{"formula": "Pt3Sn(111) on CaSnO3(001) (orthorhombic perovskite structure)", "xc": "ML-r²SCAN+rVV10 with HSE06 band edges", "electron barrier [eV]": 1.31}
{"formula": "zinc aluminate (001)/gold (111) interface", "xc": "ML-r²SCAN+rVV10 with HSE06 band edges", "electron barrier [eV]": 3.19}
{"formula": "Al3Sc(111) on TiO2(101) (rutile structure)", "xc": "ML-r²SCAN+rVV10 with HSE06 band edges", "electron barrier [eV]": 0.33}
{"formula": "α-cristobalite-structured silica (001)/zinc (0001) interface", "xc": "ML-r²SCAN+rVV10 with HSE06 band edges", "electron barrier [eV]": 3.22}